Machine-learning estimates, not calculations

Task: estimate the ML-estimated r2SCAN+rVV10 result for NbIr3 (111) on a Fe (110) substrate.
Answer: work of separation 5.29 J/m²

Q: What does ML-estimated r2SCAN+rVV10 give for TiSe2 (0001) on a CoSi (111) substrate?
A: The work of separation is 1.94 J/m².

Q: What does ML-estimated r2SCAN+rVV10 give for Pd3B (110) on a SrMg2Bi2 (10-11) substrate (remark: this method failed a lab check: work of separation)?
A: The work of separation is 1.8 J/m².

Q: What does ML-estimated r2SCAN+rVV10 give for YSi (001) on a NaCl (110) substrate (remark: this method failed a lab check: work of separation)?
A: The work of separation is 0.66 J/m².